| Crystal | Functional | Remark | Predicted optical band gap Eg from the Tauc plot [eV] |
|---|---|---|---|
| amorphous Ta54In22Hf13B11 oxide | ML-r2SCAN with HSE06's shift | a learned potential made the glass; this method failed a lab check | 4.68 |
| amorphous Si-Al-Hf-O-N (cation ratio Si:Al:Hf = 53:33:14, N/(N+O) = 0.5) | ML-r2SCAN with HSE06's shift | a learned potential made the glass; this method failed a lab check | 4.26 |
| amorphous Ti0.39Ta0.27Si0.18Te0.16Ox | ML-r2SCAN with HSE06's shift | a learned potential made the glass; this method failed a lab check | 4.11 |
| amorphous Ge–Te–Se (3 at.% Ge, 75 at.% Te and 22 at.% Se) | ML-r2SCAN with HSE06's shift | a learned potential made the glass; this method failed a lab check | 0.58 |
| amorphous SiZnYOx (Si:Zn:Y = 78:12:10) | ML-r2SCAN with HSE06's shift | a learned potential made the glass; this method failed a lab check | 6.06 |
| amorphous Ba–As–Se (20 at.% Ba, 6 at.% As and 74 at.% Se) | ML-r2SCAN with HSE06's shift | a learned potential made the glass; this method failed a lab check | 1.74 |
| amorphous Hf-Ti-Zr-Si-O-N (cation ratio Hf:Ti:Zr:Si = 59:24:13:4, N/(N+O) = 0.21) | ML-r2SCAN with HSE06's shift | a learned potential made the glass; this method failed a lab check | 3.50 |
| amorphous As–Sb–Se (31 at.% As, 21 at.% Sb and 48 at.% Se) | ML-r2SCAN with HSE06's shift | a learned potential made the glass; this method failed a lab check | 1.22 |
| amorphous Ba0.5Ge0.5Ox | ML-r2SCAN with HSE06's shift | a learned potential made the glass; this method failed a lab check | 4.59 |
| amorphous Ge20Si13S67 | ML-r2SCAN with HSE06's shift | a learned potential made the glass; this method failed a lab check | 2.43 |
| amorphous Te37Mg32Co31 oxide | ML-r2SCAN with HSE06's shift | a learned potential made the glass; this method failed a lab check | 3.73 |
| amorphous Pd75La25 oxide | ML-r2SCAN with HSE06's shift | a learned potential made the glass; this method failed a lab check | 3.32 |
| amorphous Na34Ca32Si20C14 oxide | ML-r2SCAN with HSE06's shift | a learned potential made the glass; this method failed a lab check | 5.27 |
| amorphous Zn–Sb–Te–S (3 at.% Zn, 8 at.% Sb, 4 at.% Te and 85 at.% S) | ML-r2SCAN with HSE06's shift | a learned potential made the glass; this method failed a lab check | 1.80 |
| amorphous Sn0.56Zr0.35Zn0.09Ox | ML-r2SCAN with HSE06's shift | a learned potential made the glass; this method failed a lab check | 3.40 |
| amorphous B60Al21Na19 oxide | ML-r2SCAN with HSE06's shift | a learned potential made the glass; this method failed a lab check | 6.99 |
| amorphous Al0.51Hf0.25La0.24Ox | ML-r2SCAN with HSE06's shift | a learned potential made the glass; this method failed a lab check | 5.86 |
| amorphous Ga–Sb–Te (25 at.% Ga, 40 at.% Sb and 35 at.% Te) | ML-r2SCAN with HSE06's shift | a learned potential made the glass; this method failed a lab check | 0.47 |
| amorphous As–Sb–S (12 at.% As, 57 at.% Sb and 31 at.% S) | ML-r2SCAN with HSE06's shift | a learned potential made the glass; this method failed a lab check | 0.45 |
| amorphous silicon titanium oxide (Ti/(Si+Ti) = 0.14) | ML-r2SCAN with HSE06's shift | a learned potential made the glass; this method failed a lab check | 5.12 |
| amorphous W0.52La0.48Ox | ML-r2SCAN with HSE06's shift | a learned potential made the glass; this method failed a lab check | 4.44 |
| amorphous Ni oxide | ML-r2SCAN with HSE06's shift | a learned potential made the glass; this method failed a lab check | 4.15 |
| amorphous Nb0.72Si0.28Ox | ML-r2SCAN with HSE06's shift | a learned potential made the glass; this method failed a lab check | 4.33 |
| amorphous As50Ge30Se20 | ML-r2SCAN with HSE06's shift | a learned potential made the glass; this method failed a lab check | 0.73 |